CsTbS2 (P21/c)
functional: ML-r2SCAN and r2SCAN+rVV10
ε_ionic: 6.6

LaHfNbO6 (P-31c)
functional: ML-r2SCAN meta-GGA
effective hole mass parallel to the ab plane: 2.91 m₀